Estimates, from a fitted model

# ML-estimated work function [eV]; ML-estimated energy of formation [eV/atom]; ML-estimated θ_D [K]; ML-estimated incompressibility [gigapascals]; ML-estimated shear modulus [GPa]
Hf0.3Zr0.7B2 4.18 -1.08 826 240 240
Bi1.75Sb0.25Te2.4Se0.6 5.10 -0.19 163 39.6 20
ScTe2 (P6/mmm) 5.20 -1.12 223 45.5 27
YN0.4459O0.4641 2.40 -2.55 524 158 110
Ni2Ir 5.24 0.00 404 249 110
BaAuSF (P4/nmm) 4.77 -2.17 200 51 22
YLiGe 2.91 -0.78 393 64 51
C2H6Co (P21/c) 4.80 -0.05 403 19.8 14
BaCo5 3.04 0.07 264 84 34
AlSe (aluminum monoselenide) 5.36 -0.98 243 30.1 18
Ge2In2Te5 4.86 -0.27 169 33.5 15
Tl5Cu2As3Se9 5.04 -0.24 141 24.5 10
GeH5CBr3N2 5.03 -0.42 180 10.6 5.9
ZrS0.3Se1.7 5.31 -1.55 225 37.1 24
TlBi0.6Sb0.4Te2 (R-3m) 4.74 -0.25 157 35.3 20
GeBiSbSe2 4.96 -0.28 177 41.9 18
Nb2O3 (niobium(III) oxide) 3.97 -2.56 504 179 90
FeSeBrO2 5.14 -1.01 223 31.4 17
NaSi0.7Ge0.3 3.27 -0.12 294 25.7 13
GeO (germanium monoxide) 5.52 -1.41 380 39.6 33
Zn(BiTe2)2 4.96 -0.29 161 33.0 18
Ge0.99Te0.01 4.71 -0.01 347 69 46
Sc2Ge (I4/mcm) 2.98 -0.87 420 86 58
Tl0.95Ce0.05GeS2 (Pnma) 4.81 -0.46 166 23.4 11
GeGaS 5.11 -0.68 264 36.9 24
Li2Ni3S4 4.85 -0.77 326 59 25
SrCu 2.66 -0.06 173 23.6 10
HgFe 4.13 0.17 211 90 36
Bi0.75Sb0.25 4.34 -0.01 133 34.8 14
PbAgTeF 5.02 -1.00 152 51 15
SbPt3 5.08 -0.33 206 203 49
Cs6Sn3As2I24 4.97 -0.85 100 10.6 5.3